Approximate values from a learned model for real and hypothetical materials (not calculations)

According to ML-r2SCAN shifted to the HSE06 gap, LiSbO₃ (#99) has a n(E ⊥ c) at 589 nm of 1.9. According to ML-r²SCAN, Sr₆GaAs₂S₃ (#12) has a N(EF) of 0.19 per eV per atom.